Surrogate-model predictions

wurtzite GaN (space group P63mc), Re on Ga's site next to Y on Ga's site
functional: estimated DFT-HSE06
binding energy E_b for (Re_Ga–Y_Ga)^{1-} from Re_Ga^{1-} + Y_Ga^{0} (positive = bound): 0.21 eV

beta-silicon nitride (space group #176), Se_N-Y_Si pair
functional: ML-predicted DFT-HSE06
binding energy E_b for Fermi energy at mid-gap (positive = bound): 0.79 eV

monoclinic hafnium oxide (space group #14), C_Hf-Be_i pair
functional: ML-predicted DFT-HSE06
binding energy E_b for (C_Hf–Be_i)^{2-} from C_Hf^{2-} + Be_i^{0} (positive = bound): 3.54 eV

wurtzite BeO (space group P63mc), Li on Be's site next to S on O's site
functional: estimated DFT-HSE06
binding energy E_b for Fermi energy at the valence band edge (positive = bound): 2.43 eV

baddeleyite (zirconia), B_Zr-Fe_i pair
functional: ML-DFT-HSE06
binding energy E_b for neutral pair from neutral constituents (positive = bound): 4.18 eV

Si2N2O (space group Cmc21), B on Si's site next to S on N's site
functional: ML-DFT-HSE06
binding energy E_b for (B_Si–S_N)^{0} from B_Si^{1-} + S_N^{1+} (positive = bound): 1.9 eV

zinc-blende ZnS (space group F-43m), vacancy of Zn next to interstitial N
functional: surrogate DFT-HSE06
binding energy E_b for (Va_Zn–N_i)^{2+} from Va_Zn^{0} + N_i^{2+} (positive = bound): 2.35 eV

4H-silicon carbide, Sn_C-C_i pair
functional: ML-estimated DFT-HSE06
binding energy E_b for Fermi energy at the conduction band edge (positive = bound): 0.53 eV

cubic yttrium oxide (space group #206), Cl_O-Se_O pair
functional: surrogate DFT-HSE06
binding energy E_b for Fermi energy at mid-gap (positive = bound): 0.32 eV

bixbyite indium oxide (space group #206), Sb_In-Va_In pair
functional: ML-estimated DFT-HSE06
binding energy E_b for (Sb_In–Va_In)^{3+} from Sb_In^{2+} + Va_In^{1+} (positive = bound): 0.07 eV

hexagonal boron nitride, Li_B-Re_B pair
functional: ML-estimated DFT-HSE06
binding energy E_b for neutral pair from neutral constituents (positive = bound): 5.12 eV

wurtzite ZnO (space group P63mc), F on O's site next to interstitial Co
functional: ML-estimated DFT-HSE06
binding energy E_b for (F_O–Co_i)^{3+} from F_O^{1+} + Co_i^{2+} (positive = bound): -1.09 eV